Learned estimates of DFT results for possibly hypothetical materials

[ML-DFT (r2SCAN)] NdCu2Bi3Te2O5 (P21) (remark: 4f levels left out): r2SCAN gap without the coupling = 0.6 eV
[ML-DFT (r2SCAN)] C11H12F2O4 (C2): r2SCAN gap without the coupling = 4.0 eV
[ML-DFT (r2SCAN)] SnAs4Se7 (P21/m): r2SCAN gap without the coupling = 0.4 eV
[ML-DFT (r2SCAN)] Zn2MgSiO3S (Cm): r2SCAN gap without the coupling = 1.8 eV